Estimates for ideal, clean interfaces

P6/mmm TaB2(10-11) on Fm-3m ThSe(100); ML-predicted r²SCAN+rVV10; work of separation: 2 J/m2
I4/mmm Ba3In2O6(001) on Fm-3m SnF3(100); ML-predicted r²SCAN+rVV10; work of separation: 1.3 J/m2
K$_2$SiF$_6$(110) (Fm$\bar{3}$m) covered by YPtSb(110) (F$\bar{4}$3m); ML-predicted r²SCAN+rVV10; work of separation: 0.4 J/m2
Pnma Ir3Si4(100) on Pm-3m YPd3(100); ML-predicted r²SCAN+rVV10; work of separation: 4 J/m2